Surrogate-model predictions

Task: estimate the ML-r2SCAN+rVV10 result for AuSn4(001) covered by LiPd(10-10).
Answer: work per unit area to separate the interface into two free surfaces 2.28 J/m^2

Q: What does ML-r2SCAN+rVV10 give for PtCoO2(01-12) covered by terbium(0001)?
A: The work per unit area to separate the interface into two free surfaces is 4.15 J/m^2.

Q: What does ML-r2SCAN+rVV10 give for Mo3Ge(100) covered by platinum(111)?
A: The work per unit area to separate the interface into two free surfaces is 4.64 J/m^2.

Q: What does ML-r2SCAN+rVV10 give for F-43m AlP(100) on I4mm BaSrTi2O6(100) [perovskite (110)]?
A: The work per unit area to separate the interface into two free surfaces is 1.42 J/m^2.